Surrogate-model predictions

Calculations on the Hf(0001)–N-terminated Ti3AlN(111) (antiperovskite structure) interface with surrogate r²SCAN+rVV10 (remark: this method has passed no lab check, and failed one on pairs that react) yield an ideal work of separation (W_sep) of 4.19 J m⁻². With surrogate r²SCAN+rVV10, we obtain for a film of cubic NdSe(100) on cubic Cu(111) a separation work of 1.68 J m⁻². With surrogate r²SCAN+rVV10, we obtain for a film of cubic ZrRh3(111) on monoclinic NbTe2(20-1) a separation work of 2.05 J m⁻². With surrogate r²SCAN+rVV10, we obtain for Pm-3m Pd3Sn(100) on Fm-3m AgCl(100) (remark: this method failed a lab check: work of separation) a separation work of 1.53 J m⁻². Calculations on Pm-3m NbO(100) on Pm-3m KZnF3(110) with surrogate r²SCAN+rVV10 (remark: this method failed a lab check: work of separation) yield a separation work of 1.38 J m⁻². With surrogate r²SCAN+rVV10, we obtain for a film of cubic C(111) on monoclinic SrAl4O7(110) a separation work of 1.78 J m⁻². Calculations on a film of hexagonal Ni3N(11-21) on orthorhombic Bi2O2S(021) with surrogate r²SCAN+rVV10 (remark: this method failed a lab check: work of separation) yield a separation work of 1.23 J m⁻². Calculations on a film of rhombohedral PtCoO2(0001) on hexagonal BeO(0001)B with surrogate r²SCAN+rVV10 (remark: this method failed a lab check: work of separation) yield a separation work of 3.08 J m⁻². Calculations on Fd-3m YPt2(111) on Pm-3m TbHg(111) with surrogate r²SCAN+rVV10 yield a separation work of 3.75 J m⁻². Calculations on a film of hexagonal NiSb(0001) on cubic HoRh(100) with surrogate r²SCAN+rVV10 yield a separation work of 3.84 J m⁻². With surrogate r²SCAN+rVV10, we obtain for a film of hexagonal Tl(0001) on cubic CdSe(110) (remark: this method failed a lab check: work of separation) a separation work of 0.45 J m⁻². With surrogate r²SCAN+rVV10, we obtain for a film of hexagonal InN(11-20) on hexagonal MoTe2(0001) a separation work of 0.45 J m⁻². Calculations on a film of hexagonal MgB2(10-10) on cubic Al(111) with surrogate r²SCAN+rVV10 yield a separation work of 3.05 J m⁻². Calculations on a film of orthorhombic TaB(001) on hexagonal YCuO2(11-22) with surrogate r²SCAN+rVV10 (remark: this method failed a lab check: work of separation) yield a separation work of 2.61 J m⁻². Calculations on a film of tetragonal MnPt(001) on cubic Ti3AlC(100) with surrogate r²SCAN+rVV10 yield a separation work of 4.34 J m⁻². With surrogate r²SCAN+rVV10, we obtain for a film of tetragonal Ta2B(001) on hexagonal KSnAs(10-10) (remark: this method failed a lab check: work of separation) a separation work of 2.32 J m⁻². Calculations on Ta(110) on Y2Si2O7(110) (thortveitite structure) with surrogate r²SCAN+rVV10 (remark: this method failed a lab check: a work of adhesion's change between two substrates) yield an ideal work of separation (W_sep) of 1.64 J m⁻². With surrogate r²SCAN+rVV10, we obtain for a film of cubic CoSi2(111) on cubic Cs2TeBr6(111) (remark: this method failed a lab check: work of separation) a separation work of 0.36 J m⁻². Calculations on a film of cubic V3Sb(100) on orthorhombic NiSi(001) with surrogate r²SCAN+rVV10 yield a separation work of 3.52 J m⁻². With surrogate r²SCAN+rVV10, we obtain for the Cu3Au(111)–Li3PO4(110) (lithiophosphate structure) interface (remark: this method failed a lab check: a work of adhesion's change between two substrates) an ideal work of separation (W_sep) of 0.57 J m⁻². Calculations on a film of orthorhombic Si2N2O(110) on rhombohedral NaScO2(0001) with surrogate r²SCAN+rVV10 yield a separation work of 1.54 J m⁻². With surrogate r²SCAN+rVV10, we obtain for R-3m Ti5Al2C3(0001) on Fm-3m SnF3(111) (remark: this method failed a lab check: work of separation) a separation work of 3.92 J m⁻². With surrogate r²SCAN+rVV10, we obtain for a film of cubic GaSb(100) on tetragonal Bi2O2Se(101) a separation work of 0.81 J m⁻². Calculations on a film of trigonal PtSe2(0001) on cubic NdTe(100) with surrogate r²SCAN+rVV10 yield a separation work of 0.93 J m⁻².